Machine-learning estimates for real and hypothetical materials (not calculations):

Q: What does ML-HSE06 give for Bi<sub>3</sub>Al<sub>4</sub>NbBa<sub>4</sub>O<sub>17</sub> [P2<sub>1</sub>/c]?
A: The predicted smallest direct band-gap energy E<sub>g</sub>,dir is 4.3 eV.

Q: What does ML-r²SCAN+rVV10 shifted to the HSE06 gap give for C<sub>5</sub>H<sub>4</sub>Br<sub>2</sub>S<sub>4</sub> [P2<sub>1</sub>/c]?
A: The direct absorption edge (α = 1 μm⁻¹) is 3.0 eV.

Task: estimate the ML-r2SCAN result for YCu2U2O4Se2 [C2/m].
Answer: optical reflectivity R at 450 nm 25 %

Q: What does ML-r²SCAN+rVV10 shifted to the HSE06 gap give for C<sub>20</sub>H<sub>15</sub>I<sub>3</sub>O<sub>2</sub> [P-1]?
A: The predicted onset–gap separation (E<sub>onset</sub> − E<sub>gap</sub>) is 0.07 eV.